Sc(0001)/Li$_2$SiO$_3$(100) (lithium metasilicate structure)
functional: ML-r2SCAN+rVV10
remark: this method failed a lab check
interfacial cleavage energy: 0.92 J/m2